Compound & Space group & Method & Distance to the next conduction band [eV] \\
\hline
Li₃Nb₂Ag₃Br₁₆ & P4/nmm & ML-r2SCAN+rVV10 & 0.01 \\
SbSeAt & P3m1 & ML-r2SCAN+rVV10 & 0.80 \\
CsBiH₅As₃O₁₂ & Cc & ML-r2SCAN meta-GGA & 0.22 \\
Cs2SeOF4 & Cmcm & ML-r2SCAN meta-GGA & 0.01 \\
Cs₂B₁₂I₁₂ & R-3 & ML-r2SCAN+rVV10 & 0.52 \\
FrGd₂F₇ & Cmmm & ML-r2SCAN meta-GGA & 0.06 \\
SrInAsO & P63mc & ML-r2SCAN meta-GGA & 0.49 \\
Ca8In15SbO32 & R-3m & ML-r2SCAN meta-GGA & 1.86 \\
Ce5Hg10Po3Te2O30 & R-3 & ML-r2SCAN meta-GGA & 0.06 \\
TaSb₃(PO₄)₆ & R3 & ML-r2SCAN meta-GGA & 0.65 \\
BaLaAgSe₂S & Cmcm & ML-r2SCAN+rVV10 & 0.28 \\
Cs₂PbTe₂ & Ibam & ML-r2SCAN meta-GGA & 0.18 \\
FrKCaCl₄ & Fddd & ML-r2SCAN+rVV10 & 0.80 \\
Li₂PdTeO₆ & P-31c & ML-r2SCAN meta-GGA & 0.00 \\
Cs₃K₉Tc₂H₂₂ & Pc & ML-r2SCAN meta-GGA & 0.07 \\
Na₄TlIn₄Sn₂Br₁₃ & P2 & ML-r2SCAN+rVV10 & 0.10 \\
RbTaSeO6 & P-31c & ML-r2SCAN meta-GGA & 0.23 \\
Rb₄Ga₂Se₅ & P-1 & ML-r2SCAN+rVV10 & 0.43 \\
C₁₂H₉Cl₆Se₄As & P-1 & ML-r2SCAN+rVV10 & 0.12 \\
trigonal KLiSO₄ & - & ML-r2SCAN meta-GGA & 1.40 \\
LaGaSe₃ & C2/m & ML-r2SCAN+rVV10 & 0.48 \\
RbY₅S₈ & Pnma & ML-r2SCAN meta-GGA & 0.06 \\
SeOF2 & Pca21 & ML-r2SCAN+rVV10 & 0.01 \\
CsScSe₂ & R-3m & ML-r2SCAN+rVV10 & 1.35 \\